Rough figures, taken from calculations and perturbed at random

## GaN [P63mc], Cr migration by the interstitial mechanism, wurtzite, charge +3, unpaired electrons: 3
approximate HSE06 results
migration barrier (within the (0 0 1) plane): 2.38 eV

## YF3 [Pnma], interstitial Co atoms in charge state +3, orthorhombic
approximate r2SCAN results
remark: At the highest saddle the closed shell isn't the lowest electronic state; If the spin changes on the way, to 4 unpaired electrons, the barrier in r2SCAN could be as low as 2.11 eV; If the spin changes on the way, to 4 unpaired electrons, the barrier in HSE06 could be as low as 1.87 eV; If the spin changes on the way, to 2 unpaired electrons, the barrier in r2SCAN in the smaller cell could be as low as 2.62 eV
rate-limiting migration barrier (along [0 1 0]): 2.63 eV

## SiC [F-43m], +4 state of Ti_int, 3C
approximate r2SCAN results
energy barrier for diffusion (excluding formation) (in all three dimensions): 3.33 eV

## YOF [R-3m], -2 state of Ti(Y) diffusing via V(Y), rhombohedral
approximate r2SCAN results
remark: In r2SCAN the search met a form with two or more host atoms on other elements' sites, 2.3 eV under the path's top; The lowest form's or the saddle's largest moves, in the smaller cell and then in HSE06, add up to over 0.8 Å, so HSE06's value is less sure
activation energy for migration (within the (0 0 1) plane): 3.4 eV